Crystal & Symmetry & Functional & Result \\
\hline
BaSrAc2OsRuO12 & Pmm2 & ML-r2SCAN shifted to the HSE06 gap & estimated optical absorption onset relative to E$_g$ 0.089 eV \\
NaInI$_4$ (sodium tetraiodoindate) & P2$_1$/c & ML-r2SCAN+rVV10 & average acoustic velocity 1.25 km s⁻¹ \\
TiV2SiRh2S12 & Fdd2 & ML-r2SCAN+rVV10 & net spin moment 0.001 Bohr magnetons per atom \\
Ge$_2$MnS$_3$F$_2$ & Pnma & ML-r2SCAN shifted to the HSE06 gap & Δn(λ → ∞) 0.235 \\